Estimates from a network trained on simulations for possibly hypothetical materials (not simulated directly):

Crystal	Symmetry	Theory	Formation energy from the elements [eV/atom]
monoclinic Ni3PdSi4	P21/m	ML-r²SCAN	-0.46